Estimated by a model fitted to DFT

At the estimated r²SCAN level, vacancy-mediated Sc diffusion on the Si sublattice in 4H-silicon carbide (space group P63mc) (q = -2) shows a migration barrier of 3.6 eV.
At the ML-estimated HSE level, the Va_Ga–Va_Ga pair in beta-gallium(III) oxide shows a pairing energy for neutral pair from neutral constituents (energy cost of separating the pair) of 1.65 eV.
At the surrogate r²SCAN level, vacancy-mediated N diffusion on the F sublattice in orthorhombic yttrium fluoride (space group Pnma) (q = -1) shows a migration barrier of 0.88 eV.
At the ML-HSE level, the W_Hf–Va_Zr pair in ordered Hf0.5Zr0.5O2 (space group Pc) (chemically ordered alloy) (remark: shallow levels aren't counted) shows a (−3/−4) level relative to the valence band maximum of 4.31 eV.
According to ML-HSE, Ga on O's site next to interstitial Co in wurtzite ZnO (space group P63mc) has a pairing energy for neutral pair from neutral constituents (energy cost of separating the pair) of 2.6 eV.
At the ML-HSE level, the In_Zr–Y_Zr pair in monoclinic zirconium dioxide (space group P21/c) shows a pairing energy for In_Zr[0] + Y_Zr[0] -> (In_Zr-Y_Zr)[0] (energy cost of separating the pair) of 1.16 eV.
At the estimated HSE level, C on O's site next to Y on Hf's site in HfSiO4 (space group I41/amd) shows a pairing energy for C_O[−2] + Y_Hf[−1] -> (C_O-Y_Hf)[−3] (energy cost of separating the pair) of -0.91 eV.
At the surrogate r²SCAN level, Ti interstitial migration in zinc-blende ZnSe (space group F-43m) (q = +4) shows a migration barrier of 1.76 eV.
According to surrogate HSE, the Mn_Ga–S_N pair in hexagonal gallium nitride has a pairing energy for Mn_Ga[−1] + S_N[+1] -> (Mn_Ga-S_N)[0] (energy cost of separating the pair) of 0.85 eV.
At the estimated HSE level, the Hf_Al–Mo_Al pair in sapphire (aluminum oxide) (remark: shallow levels aren't counted) shows a (+4/+3) level relative to the valence band maximum of 1.11 eV.
According to estimated HSE, the Si_O–Va_O pair in zirconium silicate (space group I41/amd) (remark: shallow levels aren't counted) has a (+4/+2) level relative to the valence band maximum of 2.24 eV.
At the surrogate r²SCAN level, S interstitial migration in rutile tin dioxide (space group P42/mnm) (q = +4) shows a migration barrier of 1.61 eV.
At the ML-estimated r²SCAN level, vacancy-mediated Nb diffusion on the La sublattice in hexagonal lanthana (space group P-3m1) (q = -1) shows a migration barrier of 2.04 eV.
According to ML-predicted HSE, the B_Ge–C_O pair in rutile germania (space group P42/mnm) has a pairing energy for B_Ge[−1] + C_O[+6] -> (B_Ge-C_O)[+5] (energy cost of separating the pair) of 4.38 eV.
At the estimated HSE level, the Zn_Ti–Co_i pair in anatase titanium dioxide (remark: shallow levels aren't counted) shows a (+1/0) level's depth below the conduction band minimum of 1.92 eV.
At the ML-predicted r²SCAN level, Cr interstitial migration in fluorite-type calcium fluoride (space group Fm-3m) (q = +1) shows a migration barrier of 1.7 eV.
According to ML-predicted HSE, the Fe_Mo–Ga_Mo pair in molybdenite (molybdenum disulphide) (space group P63/mmc) has a pairing energy for neutral pair from neutral constituents (energy cost of separating the pair) of 0.05 eV.
According to estimated HSE, Ca on Hf's site next to interstitial N in monoclinic HfO2 (space group P21/c) (remark: shallow levels aren't counted) has a (+3/+1) level relative to the valence band maximum of 0.55 eV.
At the ML-estimated HSE level, the As_Be–Na_Be pair in wurtzite beryllium oxide (space group P63mc) shows a pairing energy for Fermi energy at mid-gap (energy cost of separating the pair) of 0.79 eV.
According to ML-estimated HSE, the Al_Ti–B_Ti pair in tetragonal STO (space group I4/mcm) has a pairing energy for Al_Ti[−1] + B_Ti[+1] -> (Al_Ti-B_Ti)[0] (energy cost of separating the pair) of 0.59 eV.
According to ML-HSE, the La_Ga–Cu_i pair in zinc-blende gallium antimonide has a pairing energy for Fermi energy at the valence band edge (energy cost of separating the pair) of 0.14 eV.
At the ML-predicted HSE level, Ag on Si's site next to As on Si's site in diamond cubic Si (space group Fd-3m) shows a pairing energy for neutral pair from neutral constituents (energy cost of separating the pair) of 1.42 eV.
At the surrogate HSE level, H interstitial migration in zinc-blende boron arsenide (space group F-43m) (q = +1) shows a migration barrier of 0.65 eV.
At the surrogate HSE level, Ge migration by the interstitial mechanism in Sc2O3 (space group Ia-3) (bixbyite, charge 0) shows a migration barrier of 1.07 eV.